Estimates from a network trained on simulations for known or invented materials (not simulated directly)

Calculations on Ba₄LaCrZr₄O₁₅ in P1, No. 1 with ML-r2SCAN+U yield a density of 6.3 g/cm³.
Calculations on Sm₃CuGeS₇ in P6₃, No. 173 with ML-r2SCAN yield a density of 5.3 g/cm³.
Calculations on V6Rh7Bi7 in P1 with ML-r2SCAN+rVV10 yield a density of 11 g/cm³.
With ML-r2SCAN, we obtain for YMg₉Ga₆Si₅Sn₆N₂₇ in Pc, No. 7 a density of 4.9 g/cm³.
Calculations on ordered SnTe₀.₇₅Se₀.₂₅ in P6₃mc, No. 186 with ML-r2SCAN+rVV10 yield a density of 6.1 g/cm³.
Calculations on YZn in P6₃/mmc, No. 194 with ML-r2SCAN yield a density of 5.5 g/cm³.
With ML-r2SCAN, we obtain for Li₇Zr₁₆AgS₃₂ in P1, No. 1 a density of 3.7 g/cm³.
With ML-PBEsol, we obtain for NbMo₂Al in P4/m, No. 83 a density of 8.2 g/cm³.
With ML-r2SCAN+D4, we obtain for Sr₂Ga₂I in P6₃/mmc, No. 194 a density of 4.8 g/cm³.
Calculations on K2ReBr5F in I4mm with ML-r2SCAN+rVV10 yield a density of 4.4 g/cm³.
Calculations on SrLuMgIr in Im-3m with ML-r2SCAN yield a density of 7.7 g/cm³.
Calculations on InGeO3 in Fd-3m with ML-r2SCAN yield a density of 5.8 g/cm³.